Estimates, from a fitted model

Columns: ML-estimated C11 [gigapascals]; ML-estimated linear thermal expansion coefficient [ppm/K]; ML-estimated Debye temperature θ_D [K]
PbMg$_{0.57}$Nb$_{0.43}$O$_3$ 175 9.3 340
Ni$_{0.74}$Cr$_{0.26}$ 263 12.2 480
SeS$_2$ 14.8 31.3 160
Na$_{0.2}$Ag$_{0.8}$NiO$_{2.058}$ 184 10.9 310
HfV 147 7.6 190
Mo$_3$P$_7$ 326 7.0 630
H4CS2O 12.6 29.4 240
Pt$_{0.9}$Pd$_{0.1}$ 344 9.1 240